{"compound": "1L-MoS2 supported on RhTe2", "method": "ML-r²SCAN+rVV10", "unrelaxed work of separation [J/m²]": 0.31}
{"compound": "hexagonal SrTc5", "space_group": "P6/mmm, hexagonal", "method": "ML-PBEsol + spin-orbit coupling", "resistivity at 300 K [μΩ cm]": 63}
{"compound": "V4Cr8W3O24", "space_group": "C2/m", "system": "at 300 K", "method": "ML-r²SCAN+U", "isotopically pure lattice thermal conductivity [W/(m K)]": 15.3}
{"compound": "cubic calcium metal", "space_group": "Im-3m, cubic", "system": "dilute Y solute", "method": "ML-DFT (r2SCAN)", "heat of solution from its element [eV]": 0.77}
{"compound": "monoclinic PdPt4Si", "space_group": "C2/m, monoclinic", "method": "ML-DFT (r2SCAN)", "predicted band gap [eV]": 0.00}
{"compound": "HfS2 (0001) [P-3m1] on CaF2 (111) [Fm-3m]", "method": "ML-r²SCAN+rVV10 with HSE06 band edges", "valence offset (film less substrate) [eV]": 2.78}
{"compound": "sanbornite (barium disilicate)", "system": "substitutional aluminum on the silicon site (Al(Si))", "method": "ML-r²SCAN with HSE06 band edges", "remark": "further charges may be stable", "transition level above valence band (+1/0) [eV]": 0.26}
{"compound": "LaB6 (111) [Pm-3m]/BaMg2As2 (0001) [P-3m1] interface", "method": "ML-r²SCAN+rVV10 with HSE06 band edges", "remark": "this method failed a lab check", "electron barrier [eV]": 0.60}